tetragonal MoRaO$_{4}$ (space group I$\bar{4}$2m, #121) by ML-r2SCAN+U -> total (electronic + ionic) dielectric constant 7.7
monoclinic Sn$_{7}$Ti$_{16}$HfO$_{48}$ (space group C2/m, #12) by ML-r2SCAN -> total (electronic + ionic) dielectric constant 66